A fitted model's guesses for materials that may not exist (not calculations):

## Y6WO12(11-20) [R-3] with a Ni5Ge3(001) [C2] overlayer
ML-r²SCAN+rVV10 results
remark: this method failed a lab check
work of separation: 1.52 J m⁻²

## Al4GeO8 [C2/m], Cl_{i}
an ML model of the study of a defect (r²SCAN, against HSE06's band edges) results
remark: further charges may be stable
defect formation energy at mid-gap under the most favorable growth conditions: 4.22 eV

## NiIn2Se4 [C2/m]
ML-r²SCAN+rVV10 results
shear modulus μ: 21.3 GPa

## amorphous SiO2/HfO2 with an oxide layer of 50% Be and 50% Y
ML-r2SCAN results
remark: a learned potential made the glass; this method failed a lab check; the HfO2 is largely crystalline
threshold voltage shift: -0.192 V

## 1L SnS contacted by HfTe2
ML-r²SCAN+rVV10 results
ideal work of separation (unrelaxed): 0.30 J m⁻²

## Mg3SbP [P63cm]
ML-r²SCAN+rVV10 results
m_e*: 0.33 mₑ

## FeAsO [P21/c], (001) surface
ML-r2SCAN results
vacuum work function: 4.79 eV

## junction between Sn0.125Si0.875 and AlAs, strained to In0.482Al0.518As (001)
ML-HSE06 + spin-orbit coupling results
remark: this method failed a lab check
E_v(first layer) - E_v(second layer): 0.60 eV

## Ta5Ru [P4/mmm]
ML-r²SCAN, quasi-harmonic to first order results
mean linear thermal expansion coefficient at 300 K from r2SCAN: 6.0 10⁻⁶/K

## Nb2Mo3H [I-4m2]
ML-r2SCAN results
electrical resistivity at 300 K: 10.5 μΩ cm

## CoHf3O7 [P21/m]
ML-HSE06 results
predicted bandgap: 4.32 eV

## amorphous Mo66Sb34 oxide
ML-r²SCAN with HSE06's shift results
remark: a learned potential made the glass; this method failed a lab check
predicted E_g (Tauc): 3.84 eV

## CsHgAl2As3 [Ama2]
ML-r²SCAN+rVV10 results
formation enthalpy: -0.50 eV atom⁻¹

## Pr2ScAlO6 [P21/c], temperature: 300
ML-r2SCAN results
isotope-pure κ_ph at T = 300 K, averaged over directions (BTE, r2SCAN): 5.9 W m⁻¹ K⁻¹

## Zn2W3Ge4 [P21/c]
ML-r2SCAN results
predicted bandgap: 0.00 eV

## RuAl(110)/MgCO3(10−14) (calcite type) stack
ML-r²SCAN+rVV10 results
remark: this method failed a lab check
work of separation: 0.54 J m⁻²

## MgCdS2 [I-42d], (110) surface, from the bulk band edges
ML-r²SCAN+rVV10 results
ionization potential: 6.61 eV

## Cs4BeBr6 [R-3c]
ML-r²SCAN+rVV10 results
m_h*: 10.4 mₑ

## RbSr4Ir6O13 [P-3m1], (0001) surface
ML-r2SCAN results
vacuum work function: 2.04 eV

## NdZn2Si2 [Pbcn]
ML-PBEsol results
bulk elastic modulus: 91 GPa

## CdBeO2 [P4/nmm], (103) surface plane
ML-RPBE results
E_ad of N using RPBE: 2.35 eV

## AgBiO2 [Pc], (111) surface plane
ML-r2SCAN results
γ_surf: 0.47 J m⁻²

## Mn3Co [Imm2], (010) surface plane
ML-r²SCAN+rVV10 results
γ_surf: 2.25 J m⁻²

## Ru3Nb/a-HfO2 gate stack, interfacial oxygen 7 nm⁻²
ML-r2SCAN results
remark: a learned potential made the glass; this method failed a lab check
effective work function: 4.90 eV

## MnRhTeO6 [P-31c]
ML-r²SCAN+U results
formation enthalpy: -1.33 eV atom⁻¹

## YMn2Cr2PbSe8 [P1]
ML-r2SCAN results
ε_inf: 11.3

## VRh/Si(100) contact
ML-r2SCAN results
energy per unit interface area: -0.40 J m⁻²

## Zn4In15Si12Ge4Os5 [P4/mmm]
ML-r2SCAN results
plasma frequency ω_p: 2.67 eV

## Gd2I [Pnma], (101) surface plane
ML-r²SCAN+rVV10 results
vacuum work function: 3.22 eV

## UGa [R-3m]
ML-PBEsol results
electrical resistivity at 300 K: 64 μΩ cm

## Ca11Ag4Si9 [Cmmm], neutral V_{Si}, Si-rich
ML-r2SCAN results
energy of formation: 1.37 eV

## HfMn7P7Pt15 [P4/mmm]
ML-r2SCAN results
shear modulus μ: 61 GPa